Surrogate-model predictions

| Crystal | Method | Remark | Interfacial work of separation [J/m2] |
|---|---|---|---|
| P4/nmm PbClF(001) on P42/mnm ZnF2(110) | surrogate r2SCAN+rVV10 | - | 0.37 |
| orthorhombic LaScO3(100)/orthorhombic HfGeTe4(010) stack | surrogate r2SCAN+rVV10 | - | 0.42 |
| P6/mmm ScB2(10-11) on Pm-3m TiIr3(110) | surrogate r2SCAN+rVV10 | - | 4.54 |
| orthorhombic NbB(010)/tetragonal ZnAl2Te4(100) stack | surrogate r2SCAN+rVV10 | this method failed a lab check: work of separation | 1.68 |
| orthorhombic PdSi(101)/orthorhombic Ag2BaSnSe4(010) stack | surrogate r2SCAN+rVV10 | this method failed a lab check: work of separation | 1.09 |
| cubic Nb3Sn(110)/hexagonal NbN(10-10) stack | surrogate r2SCAN+rVV10 | - | 3.81 |
| cubic Rh(110)/cubic GaAs(110) stack | surrogate r2SCAN+rVV10 | this method failed a lab check: work of separation | 3.05 |
| Pd(111)/Mo2B(101) interface | surrogate r2SCAN+rVV10 | this method has passed no lab check, and failed one on pairs that react | 4.53 |
| orthorhombic HfSi(110)/cubic Cu(111) stack | surrogate r2SCAN+rVV10 | - | 2.76 |
| P4/nmm LaCuOS(102) on Pm-3m ScF3(110) | surrogate r2SCAN+rVV10 | - | 0.86 |
| Fddd TiSi2(001) on P4/mmm BaNb4O6(100) | surrogate r2SCAN+rVV10 | - | 3.18 |
| hexagonal GaN(10-10)/HfO2(001) (Pbca) stack | surrogate r2SCAN+rVV10 | - | 1.72 |
| cubic SrPd2(100)/cubic MgAg(111) stack | surrogate r2SCAN+rVV10 | - | 2.42 |
| tetragonal TiAl3(001)/tetragonal Mo2B(211) stack | surrogate r2SCAN+rVV10 | - | 4.2 |
| I4/mmm TiH2(101) on P-1 Fe3Al2Si3(001) | surrogate r2SCAN+rVV10 | this method failed a lab check: work of separation | 2.52 |
| P6/mmm LaZn5(11-21) on R-3m RbErO2(0001) | surrogate r2SCAN+rVV10 | this method failed a lab check: work of separation | 0.35 |